Machine-learning estimates, not calculations

delafossite PtCoO2(01-12) grown on rhombohedral RbSmO2(0001); ML-r2SCAN+rVV10 (remark: this method failed a lab check: work of separation); W_sep: 0.58 J m-2
Pm-3m HfIr3(110) on F-43m BP(110); ML-r2SCAN+rVV10 (remark: this method failed a lab check: work of separation); W_sep: 4.01 J m-2
orthorhombic HfSi(001) grown on Co2Si-type Ni2Ge(100); ML-r2SCAN+rVV10; W_sep: 3.59 J m-2
Im-3m Mo(111) on Pmmn RuB2(100); ML-r2SCAN+rVV10; W_sep: 4.56 J m-2
tetragonal NbP(001) grown on hexagonal Mg(10-11); ML-r2SCAN+rVV10; W_sep: 2.83 J m-2
cubic LaP(100) grown on cubic CdSe(110); ML-r2SCAN+rVV10; W_sep: 0.84 J m-2
cubic SrHg(100) grown on rhombohedral RbTbSe2(10-11); ML-r2SCAN+rVV10 (remark: this method failed a lab check: work of separation); W_sep: 0.81 J m-2
CuAu(101) on RuB2(210); ML-r2SCAN+rVV10 (remark: this method has passed no lab check, and failed one on pairs that react); W_sep: 2.81 J m-2
cubic La(100) grown on rhombohedral Al2O3(11-23); ML-r2SCAN+rVV10 (remark: this method failed a lab check: work of separation); W_sep: 2.15 J m-2
full-Heusler Co2FeAl(110) grown on hexagonal Si3N4(10-10); ML-r2SCAN+rVV10 (remark: this method failed a lab check: work of separation); W_sep: 2.73 J m-2
tetragonal TiAl(001) grown on cubic Ca3BiN(100); ML-r2SCAN+rVV10 (remark: this method failed a lab check: work of separation); W_sep: 1.86 J m-2
Al3Sc(111) on Sr2TiO4(001) (K2NiF4 structure); ML-r2SCAN+rVV10 (remark: this method failed a lab check: a work of adhesion's change between two substrates); W_sep: 0.99 J m-2
tetragonal CoSn2(101) grown on tetragonal SrHBr(001); ML-r2SCAN+rVV10 (remark: this method failed a lab check: work of separation); W_sep: 0.25 J m-2
tetragonal PtS(100) grown on cubic GaSb(110); ML-r2SCAN+rVV10; W_sep: 1.25 J m-2
hexagonal LaZn5(11-21) grown on orthorhombic Pt2Ge3(201); ML-r2SCAN+rVV10; W_sep: 2.37 J m-2
P6222 NbGe2(10-10) on Fm-3m BaTe(100); ML-r2SCAN+rVV10 (remark: this method failed a lab check: work of separation); W_sep: 1.02 J m-2